Learned estimates of DFT results for materials that may not exist:

At the ML-r2SCAN level, the (100) surface of Zr2O3Te (P21/c) (from the bulk band edges) shows an ionization energy of 5.29 eV.